Machine-learning estimates, not calculations

Q: What does surrogate r2SCAN+rVV10 give for cubic HoTl(111)/B2 TmTl(111)?
A: The work of separation (WoS) is 2.41 J m⁻².

Q: What does surrogate r2SCAN+rVV10 give for hexagonal CuS(0001)/hexagonal NbB2(0001)?
A: The work of separation (WoS) is 4.1 J m⁻².

Q: What does surrogate r2SCAN+rVV10 give for tetragonal TiGa3(101)/cubic NaCl(100) (remark: this method failed a lab check: work of separation)?
A: The work of separation (WoS) is 0.34 J m⁻².

Q: What does surrogate r2SCAN+rVV10 give for Fddd TiGe2(111) on I41/amd YSi2(101)?
A: The work of separation (WoS) is 2.09 J m⁻².

Q: What does surrogate r2SCAN+rVV10 give for zinc-blende BN(100)/tetragonal AgInSe2(110)?
A: The work of separation (WoS) is 1.03 J m⁻².

Q: What does surrogate r2SCAN+rVV10 give for hexagonal close-packed Os(0001)/orthorhombic YGe3(010)?
A: The work of separation (WoS) is 4.11 J m⁻².

Q: What does surrogate r2SCAN+rVV10 give for cubic Ca(111)/monoclinic MnPS3(001) (remark: this method failed a lab check: work of separation)?
A: The work of separation (WoS) is 1.84 J m⁻².

Q: What does surrogate r2SCAN+rVV10 give for Fm-3m Ca(111) on Fm-3m Li2Te(111) (remark: this method failed a lab check: work of separation)?
A: The work of separation (WoS) is 0.56 J m⁻².

Q: What does surrogate r2SCAN+rVV10 give for mullite-type Bi2Al4O9(010)/monoclinic ZrSe3(001)?
A: The work of separation (WoS) is 0.19 J m⁻².

Q: What does surrogate r2SCAN+rVV10 give for cubic HfO2(110)/monoclinic Cu2SiS3(010)?
A: The work of separation (WoS) is 1.94 J m⁻².

Q: What does surrogate r2SCAN+rVV10 give for La(111) on top of scheelite-structured HfGeO4(001) (remark: this method failed a lab check: a work of adhesion's change between two substrates)?
A: The interfacial cleavage energy is 2.97 J m⁻².

Q: What does surrogate r2SCAN+rVV10 give for cubic PdCu3(110)/cubic LuRh2(110)?
A: The work of separation (WoS) is 4.11 J m⁻².